Machine-learning estimates, not calculations

Task: estimate the surrogate HSE06 result for the nickel-rhenium pair (NiZn–ReZn) in ZnSe.
Answer: binding energy (positive if they attract) (Ni_Zn(0) + Re_Zn(+1) → Ni_Zn–Re_Zn(+1)) 0.15 eV

Task: estimate the ML-predicted r²SCAN result for hafnium diffusing interstitially in 3C-SiC (F-43m, No. 216) (1+ charge state).
Answer: migration barrier 1.81 eV

Q: What does ML-estimated HSE06 give for the silver-sodium pair (Ag_C–Na_i) in diamond (C)?
A: The binding energy (positive if they attract) (between neutral defects) is 6.36 eV.

Task: estimate the surrogate HSE06 result for the lanthanum-nitrogen pair (La_Hf–N_i) in m-HfO2.
Answer: binding energy (positive if they attract) (La_Hf(-1) + N_i(+3) → La_Hf–N_i(+2)) 1.22 eV

Q: What does ML-HSE06 give for the carbon-sodium pair (CO–NaAl) in α-Al2O3 (R-3c, No. 167) (remark: shallow levels aren't counted)?
A: The transition level above valence band (+5/+4) is 0.7 eV.

Q: What does ML-predicted HSE06 give for Mg on Al's site next to interstitial N in wurtzite AlN (P63mc) (remark: shallow levels aren't counted)?
A: The transition level below conduction band (+1/0) is 4.49 eV.

Q: What does ML-HSE06 give for the fluorine-nitrogen pair (F_i–N_i) in rutile SnO2 (P4_2/mnm, No. 136)?
A: The binding energy (positive if they attract) (Fermi level at mid-gap) is 1.4 eV.

Q: What does estimated HSE06 give for a vacancy of Si next to interstitial N in diamond cubic Si (Fd-3m) (remark: shallow levels aren't counted)?
A: The transition level above valence band (+1/0) is 0.29 eV.

Q: What does estimated HSE06 give for the sodium-vacancy pair (NaZr–VZr) in monoclinic ZrO2 (remark: shallow levels aren't counted)?
A: The transition level above valence band (-5/-7) is 2.79 eV.

Q: What does ML-predicted HSE06 give for Al on In's site next to Mo on In's site in bixbyite In2O3 (Ia-3) (remark: shallow levels aren't counted)?
A: The transition level above valence band (+2/+1) is 2.43 eV.

Q: What does ML-estimated r²SCAN give for the sulfur–vacancy pair moving on the cobalt sublattice in fluorite-type CoSi2 (Fm-3m, No. 225)?
A: The migration barrier is 2.91 eV.

Q: What does ML-HSE06 give for S on Si's site next to interstitial Cu in zinc-blende SiGe (F-43m) (an ordered alloy) (remark: shallow levels aren't counted)?
A: The transition level above valence band (+1/0) is 0.9 eV.

Task: estimate the ML-HSE06 result for P on Ga's site next to Si on Ga's site in beta-Ga2O3 (C2/m) (remark: shallow levels aren't counted).
Answer: transition level above valence band (+3/+1) 3.35 eV

Q: What does ML-HSE06 give for the nitrogen-oxygen pair (NGe–OGe) in Ge (remark: shallow levels aren't counted)?
A: The transition level below conduction band (0/-1) is 0.07 eV.

Task: estimate the ML-predicted HSE06 result for interstitial Be next to interstitial Ga in wurtzite GaN (P63mc).
Answer: binding energy (positive if they attract) (Be_i(+2) + Ga_i(+1) → Be_i–Ga_i(+3)) -0.6 eV

Task: estimate the ML-r²SCAN result for carbon diffusing interstitially in CdTe (1- charge state).
Answer: migration barrier 0.72 eV